A fitted model's guesses for real and hypothetical materials.

C<sub>6</sub>H<sub>14</sub>Mn<sub>2</sub>Ge<sub>2</sub>O<sub>10</sub>P<sub>2</sub> (P2<sub>1</sub>/c) by ML-r2SCAN+rVV10 -> mean electron effective mass 1.1 m_e
Sc3BeB5 (P-62m), (11-20) surface by ML-DFT-r2SCAN -> work function 3.4 eV
Ag<sub>2</sub>GeMgO<sub>4</sub> (I-4), bromine at the oxygen position by ML-r2SCAN with HSE06 band edges (remark: further charges may be stable) -> transition level above valence band (+1/0) 1.9 eV
Pmn21 Ag3PSe4(010) on Cmc21 Rb2Se3(110) by ML-r2SCAN+rVV10 (remark: this method failed a lab check) -> work of separation 0.3 J/m²
amorphous Sn53B25W12Al10 oxide by ML-DFT-r2SCAN (remark: a learned potential made the glass) -> static dielectric constant 11
amorphous HfO<sub>2</sub> with a Hf<sub>3</sub>W overlayer by ML-DFT-r2SCAN (remark: a learned potential made the glass) -> unrelaxed work of separation 3.8 J/m²
AlBBaO<sub>4</sub> (Cccm), boron on the aluminum site, at the chemical potential limit most favorable to the defect by ML-r2SCAN with HSE06 band edges (remark: further charges may be stable) -> formation energy with Fermi level in mid gap 0.5 eV
amorphous Ga59In17Nb16Al8 oxide by ML-r2SCAN+rVV10 (remark: a learned potential made the glass) -> formation energy -2.2 eV/atom
amorphous In59Zn35Sn6 oxide by ML-DFT-r2SCAN (remark: a learned potential made the glass) -> static dielectric constant 15
Ra3Zr2O7 (I4/mmm) by ML-DFT-r2SCAN -> electronic permittivity 4.3
Al<sub>2</sub>C<sub>3</sub>Ti<sub>4</sub> (R-3m), (0001) facet by ML-DFT-r2SCAN -> adsorption energy of H by r2SCAN -0.3 eV
Ti<sub>5</sub>Al<sub>2</sub>C<sub>3</sub>(0001) (R-3m)/MgGeAs<sub>2</sub>(100) (I-42d) contact by ML-r2SCAN+rVV10 with HSE06 band edges (remark: this method failed a lab check) -> electron barrier 0.8 eV
Lu<sub>2</sub>O<sub>7</sub>Ti<sub>2</sub> (Fd-3m), hafnium at the lutetium position by an ML model of the study of a defect (r2SCAN, against HSE06's band edges, with one trapped carrier's self-interaction removed) (remark: further charges may be stable) -> defect's formation energy in mid-gap, under the growth that favours it -0.7 eV
LiScSn (P4/nmm), neutral scandium vacancy defect, Sc-rich conditions by ML-DFT-r2SCAN -> formation energy 2.6 eV
VRh<sub>3</sub> contact on ZnO(000-1) by ML-DFT-r2SCAN -> interface energy 1.2 J/m²
ML PdSe<sub>2</sub>/Nb<sub>2</sub>CS<sub>2</sub> by ML-r2SCAN+rVV10 -> unrelaxed work of separation 0.3 J/m²
GaO<sub>8</sub>SbTi<sub>2</sub> (P2/c), titanium vacancy defect by ML-DFT-HSE06 (remark: further charges may be stable) -> transition level above valence band (+1/0) 1.4 eV
Yb5P3Se3 (Cm), (010) surface by ML-DFT-r2SCAN -> surface energy 0.8 J/m2
AlF<sub>3</sub>(0001) (R-3c) with a PbI<sub>2</sub>(0001) (P6<sub>3</sub>mc) [4H polytype] overlayer by ML-r2SCAN+rVV10 (remark: this method failed a lab check) -> work of separation 0.1 J/m²
Ga<sub>2</sub>ScSr<sub>2</sub>Te<sub>8</sub>Y (P2/m) by ML-r2SCAN, quasi-harmonic to first order -> mean linear thermal expansion at 300 K by r2SCAN 13 10⁻⁶/K
AsBi<sub>6</sub>Ge<sub>17</sub>Mg<sub>49</sub>ReSb<sub>4</sub> (F-43m), (311) facet by ML-r2SCAN+rVV10 -> surface energy 0.8 J/m2
BiIMgSr (R-3m) by ML-r2SCAN+rVV10 -> hole mass 0.9 m_e
CaSe (Fm-3m), Se vacancy, in the growth that favours it most by ML-r2SCAN with HSE06 band edges (remark: further charges may be stable) -> formation energy with Fermi level in mid gap -0.3 eV
amorphous Sb33Se28Te39 by ML-r2SCAN+rVV10 (remark: a learned potential made the glass) -> Young's modulus 20 GPa
Hf2TcIn (P4/mmm) by ML-r2SCAN+rVV10 -> shear modulus 75 GPa
a-Hf<sub>0.5</sub>Si<sub>0.25</sub>Ta<sub>0.18</sub>Pb<sub>0.07</sub>O<sub>2.02</sub> by ML-r2SCAN+rVV10 (remark: a learned potential made the glass) -> density 7.2 g/cm³
BiKNaNbO<sub>5</sub> (P4/nmm), (001) facet by ML-DFT-r2SCAN -> surface energy 0.3 J/m2
CrFe<sub>2</sub>Ir<sub>2</sub>V<sub>3</sub> (Pm) by ML-DFT-r2SCAN -> shear modulus 99 GPa
PTiO4 (C2/m) by ML-HSE06, on the structure from r2SCANh -> electronic permittivity in HSE06 3.4
ML PtTe<sub>2</sub>/In(101) by ML-r2SCAN+rVV10 with HSE06 band edges (remark: this method failed a lab check) -> electron barrier 0.6 eV
amorphous Zn74Zr26 oxide by ML-r2SCAN+rVV10 (remark: a learned potential made the glass) -> density 5.5 g/cm³
Al<sub>2</sub>Cl<sub>4</sub>Hg<sub>3</sub>S<sub>2</sub> (C2/m) by ML-HSEsol -> estimated band gap 3.0 eV